These notes report only estimates from a machine-learned model of what the named methods would give, not calculations or measurements. Some random noise has been added.

For the Fe-Sb pair (FeZn–SbZn) in zinc blende ZnSe (F-43m), the pairing energy (energy released on pairing) for neutral pair from neutral constituents expected from ML-predicted DFT-HSE06 is about 1.36 eV.
Estimated E_b (isolated defects minus complex) for neutral pair from neutral constituents for the Sᵢ–Re(Ge) complex in α-germanium (ML-predicted DFT-HSE06): 1.2 eV.
We report the ML-predicted DFT-HSE06 Eb (positive = bound) for neutral defects for a sodium–nitrogen defect pair (Na_Ge–N_i) in Ge as 2.0 eV.
Note on a layer of In(101) on a substrate of VSi-terminated A15-type V3Si(001) with 3.7 C atoms per square nanometre sandwiched between them (remark: this method has passed no lab check, and failed one on pairs that react): relaxed work of separation (cost per unit area of detaching the film, with the impurity on the more favourable face) with ML-predicted r2SCAN+rVV10 is about 2.0 J/m^2.
Estimated binding energy E_b for neutral defects (positive means attraction) for the Ta interstitial next to the Zn interstitial in c-BN (ML-predicted DFT-HSE06): about 1.7 eV.
In this work, the binding energy Eb (energy cost of separating the pair) for neutral pair from neutral constituents for a pair made of a tellurium monovacancy and fluorine at an interstitial site (V_{Te}–F_{i}) in cubic zinc telluride at the ML-predicted DFT-HSE06 level is about 3.7 eV.
The ML-predicted DFT-HSE06 binding energy of the complex (neutral defects, isolated defects minus complex) for a complex of Zr in an interstitial position and O in an interstitial position (Zr_i–O_i) in cubic diamond (C) is 5.1 eV.
The ML-predicted DFT-HSE06 data give the binding energy (positive if they attract) (between neutral defects) for the hydrogen-silver pair (H_Te–Ag_Zn) in zinc-blende ZnTe as about 1.22 eV.
The ML-predicted DFT-HSE06 Eb for neutral pair from neutral constituents (positive = bound) for Cu on Be's site next to Mg on Be's site in wurtzite BeO (P63mc) is 0.6 eV.
The ML-predicted DFT-r2SCAN value of the segregation energy per atom (most stable interface position minus a position inside the semiconductor) for the Al2Si2O7/Ge(001) heterointerface hosting the Ti interstitial (remark: an idealized interface; a learned potential made the glass) is about -5.46 eV.
For the E<sub>b</sub> (energy released on pairing) for neutral pair from neutral constituents for La on Si's site next to interstitial Mn in zinc-blende SiGe (F-43m, an ordered alloy), the ML-predicted DFT-HSE06 value is 1.7 eV.
When the complex formed when a single Nb interstitial joins the SiV complex in Ge (germanium) is treated with ML-predicted DFT-HSE06, the sequential binding energy (energy with which the preformed neutral cluster holds one further neutral interstitial) is 3.5 eV.
Entry for Pd on Al's site next to interstitial Mn in rhombohedral LaAlO3 (R-3c): ML-predicted DFT-HSE06 binding energy (positive if they attract) (between neutral defects) = 2.86 eV.
Q: What is the ML-predicted DFT-HSE06 neutral-state binding energy for the Mo vacancy in the first coordination shell of Be occupying one Te site in monolayer MoTe2? A: 2.4 eV.
